Machine-learning estimates, not calculations

Calculations on the cubic ZrO2(110)/MnS(100) interface with ML-estimated r²SCAN+rVV10 yield a work of separation of 1.46 J/m².

Calculations on the Cr3C2(001)/PtSn(10-10) interface with ML-estimated r²SCAN+rVV10 yield a work of separation of 2.62 J/m².